Estimates, from a fitted model

ML-estimated fusion temperature [kelvin]:
K9SbTe6 = 981
As0.6Mo0.4O2 = 851
Ba₂Sn = 1337
Nd₂₆Co₈In₉ = 1000
Ti₂.₂₃Mn₀.₇₇ = 1570
Cs₂HfAg₂Te₄ = 1186
CrAg(PMg₃)₂ = 1154
K₃CoCl₆ = 702
Ti₀.₃₁Mn₂.₆₉ (#194) = 1524
CoB2 = 1745
GdPb₂ = 1293
Eu₀.₉₉Ca₀.₀₁IBr = 1010
BaTa3Cl17 = 565
F = 78.0
SnBrCl = 506
Cs₄P₂PdS₈ = 910